Estimated by a model fitted to DFT

[surrogate r2SCAN+rVV10] CuAu₃(111) (Pm3̄m)/CdCl₂(0001) (R3̄m) (remark: this method failed a lab check: work of separation): interfacial work of separation = 0.4 J m⁻²
[surrogate r2SCAN+rVV10] CaTi₂O₄(001) (Cmcm)/IrO₂(100) (P4₂/mnm): interfacial work of separation = 3.2 J m⁻²
[surrogate r2SCAN+rVV10] Nb₃Si(100) (P4₂/n)/YSi₂(101̄1) (P6/mmm): interfacial work of separation = 2.8 J m⁻²
[surrogate r2SCAN+rVV10] CrO₂(110) (P4₂/mnm)/TbHg(110) (Pm3̄m): interfacial work of separation = 3.6 J m⁻²
[surrogate r2SCAN+rVV10] Cu(001) on MoB(110) (α-MoB structure) (remark: this method has passed no lab check, and failed one on pairs that react): interfacial work of separation = 3.3 J m⁻²
[surrogate r2SCAN+rVV10] YbIn(110) (Pm3̄m)/Ga₂AsP(001) (P4̄m2) [zincblende (100)] (remark: this method failed a lab check: work of separation): interfacial work of separation = 1.8 J m⁻²
[surrogate r2SCAN+rVV10] SnNb₂O₆(100) (C2/c)/AlPO₄(101̄0) (P3₁21): interfacial work of separation = 0.3 J m⁻²
[surrogate r2SCAN+rVV10] NbSe₂(0001) (P6₃/mmc)/GaSb(110) (F4̄3m) (remark: this method failed a lab check: work of separation): interfacial work of separation = 0.4 J m⁻²
[surrogate r2SCAN+rVV10] P4/nmm SnO(001) on R-3 BiI3(0001): interfacial work of separation = 0.2 J m⁻²
[surrogate r2SCAN+rVV10] Co₂Si(001) (Pnma)/Sr₃GeO(100) (Pnma) (remark: this method failed a lab check: work of separation): interfacial work of separation = 1.5 J m⁻²
[surrogate r2SCAN+rVV10] CuPd(110) in contact with Sr₂TiO₄(001) (remark: this method failed a lab check: a work of adhesion's change between two substrates): interfacial work of separation = 1.1 J m⁻²
[surrogate r2SCAN+rVV10] Na₂HgO₂(001) (I4/mmm)/SnO(001) (P4/nmm): interfacial work of separation = 0.2 J m⁻²
[surrogate r2SCAN+rVV10] Fm-3m VN(100) on I-4 ZnAl2Te4(100) (remark: this method failed a lab check: work of separation): interfacial work of separation = 0.4 J m⁻²
[surrogate r2SCAN+rVV10] Cu(111) (Fm3̄m)/Nb₃Te(111) (Pm3̄n): interfacial work of separation = 3.3 J m⁻²
[surrogate r2SCAN+rVV10] Pt₂Ge₃(001) (Pnma)/PdSi(101) (Pnma): interfacial work of separation = 2.2 J m⁻²
[surrogate r2SCAN+rVV10] Co(0001) on WO2(111) (tugarinovite structure) (remark: this method has passed no lab check, and failed one on pairs that react): interfacial work of separation = 2.2 J m⁻²
[surrogate r2SCAN+rVV10] TeO₃(011̄2) (R3̄c)/HfZrO₄(001) (P1̄) [baddeleyite (001)]: interfacial work of separation = 3.2 J m⁻²
[surrogate r2SCAN+rVV10] NdMg₂(111) (Fd3̄m)/CoGa(111) (Pm3̄m): interfacial work of separation = 3.4 J m⁻²
[surrogate r2SCAN+rVV10] Ac(110) (Fm3̄m)/TiO₂(112) (I4₁/amd) (remark: this method failed a lab check: work of separation): interfacial work of separation = 1.6 J m⁻²
[surrogate r2SCAN+rVV10] Pd(001) in contact with rutile-structured TiO₂(101) (remark: this method failed a lab check: a work of adhesion's change between two substrates): interfacial work of separation = 1.3 J m⁻²
[surrogate r2SCAN+rVV10] Pd₃B(110) (Pnma)/SnO₂(100) (P4₂/mnm) (remark: this method failed a lab check: work of separation): interfacial work of separation = 1.8 J m⁻²
[surrogate r2SCAN+rVV10] Ag₃Sn(001) (Pmmn)/HfH₂(101) (I4/mmm): interfacial work of separation = 1.7 J m⁻²
[surrogate r2SCAN+rVV10] MgAl₂C₂(101̄1) (P3̄m1)/LaNbO₄(110) (C2/c): interfacial work of separation = 1.3 J m⁻²
[surrogate r2SCAN+rVV10] Pm-3n Mo3Ge(111) on P21/m V2O5(001) (remark: this method failed a lab check: work of separation): interfacial work of separation = 3 J m⁻²